ML-r2SCAN predicts that monoclinic Rb<sub>4</sub>WO<sub>5</sub> (C2, no. 5) (remark: without LO-TO splitting) has a highest zone-center phonon of 822 cm⁻¹.
ML-r2SCAN gives orthorhombic Ac<sub>3</sub>NO<sub>3</sub> (Pnma, no. 62) (remark: without LO-TO splitting) a highest zone-center phonon of 529 cm⁻¹.